Estimates, from a fitted model

Columns: ML-estimated bandgap [eV]; ML-estimated shear modulus [GPa]; ML-estimated static dielectric constant
Sr3Nb2Se9 = 1.32 18.9 20.7
BaS0.2Se0.8 = 3.34 23.9 11.5
NaSrN5O9 = 3.48 12.5 5.6
Hg4.98Mg0.02GaInSe8 = 1.01 15.7 17.9
Y3AgGeS7 = 2.56 33.0 14.3
trigonal Mn0.17PZr0.7Se1.3 [P-3m1] = 0.70 27.1 20.4
Li3Sn2Bi7Te8Se6 = 0.27 18.4 109
EuHg0.99Zn0.01SnS4 = 2.13 18.0 13.6